Wherever a method is named below, the value is a machine-learned estimate of what it would give, not a calculation or measurement. Some random noise has been added.

Density functional theory with ML-r2SCAN puts the interfacial segregation energy (energy at the preferred interface site, taking the semiconductor interior as zero) for the HfRh/Si(001) heterointerface hosting interstitial B (remark: an idealized interface) at -3.08 eV.
The segregation energy (energy change on moving the dopant from inside the semiconductor to its most stable interface site) for the Zn interstitial sitting between the PtGe2 film and the Si(110) surface (remark: an idealized interface), according to ML-r2SCAN, is -2.13 eV.
When C on a host lattice site at the buried interface of NbB (relaxed from COD 1511254)-covered Si(111) (remark: an idealized interface) is treated with ML-r2SCAN, the segregation energy (energy change on moving the dopant from inside the semiconductor to its most stable interface site) is -1.0 eV.
Applied to a single Cu interstitial at the buried interface of CaSi (CrB type)-covered SiGe(001) (remark: an idealized interface), ML-r2SCAN gives the interfacial dopant segregation energy as about -1.22 eV.
The table lists the ML-r2SCAN dopant segregation energy (best interface site relative to the semiconductor interior, negative if the interface is preferred) for one Au atom in an interstitial position at the Si(001) face beneath a layer of amorphous TiO2 (remark: an idealized interface; a learned potential made the glass) as -1.4 eV.
With ML-r2SCAN, the segregation energy (final minus initial energy as the dopant leaves the semiconductor interior for the best interface site) for the Sc interstitial in the interfacial region of Mo/Si(111) (remark: an idealized interface) is -2.1 eV.
For substitutional Bi at the interface of Ir (fcc) on Si(110) (remark: an idealized interface), we find the ML-r2SCAN bulk-to-interface segregation energy to be -0.74 eV.
In the ML-r2SCAN description of interstitial Au at the interface that Ge(001) forms with Yb3Si5 (AlB2 type with ordered vacancies) (remark: an idealized interface), the segregation energy (final minus initial energy as the dopant leaves the semiconductor interior for the best interface site) is -2.0 eV.
Checked the ML-r2SCAN dopant segregation energy (best interface site relative to the semiconductor interior, negative if the interface is preferred) for an interface between TaGe2 and Si(110) containing an extra Cl atom between lattice sites (remark: an idealized interface) and got -3.6 eV.
Here the segregation energy per atom (most stable interface position minus a position inside the semiconductor) for Sn substituting for Si at the RhSi (FeSi type)/Si(001) interface (remark: an idealized interface) is given by ML-r2SCAN as -0.7 eV.
Question: For interstitial Ta placed at the TaSn2 (relaxed from COD 1527604)-on-Si(001) interface (remark: an idealized interface), what is the bulk-to-interface segregation energy in ML-r2SCAN? Answer: about -2.35 eV.
Modelling the Eu (bcc)/Si(001) interface with an extra Fe atom between lattice sites (remark: an idealized interface) with ML-r2SCAN, one finds that the segregation energy (dopant energy at the best interface site minus that inside the semiconductor) is -4.6 eV.
At the ML-r2SCAN level, the segregation energy per dopant atom for Al at a site normally held by Si at the NbSi2/SiGe(110) interface (remark: an idealized interface) is about -1.3 eV.
Density functional theory with ML-r2SCAN puts the segregation energy per atom (most stable interface position minus a position inside the semiconductor) for the Ag_i defect at the interface between PtSi and SiGe(110) (remark: an idealized interface) at about -2.16 eV.
